Q: What does ML-r2SCAN give for Ca2YAl21Cu15 [#72]?
A: The density is 4.72 g/cm³.

Q: What does ML-r2SCAN give for ordered Ta0.5Nb0.5W2U [#115]?
A: The density is 17.0 g/cm³.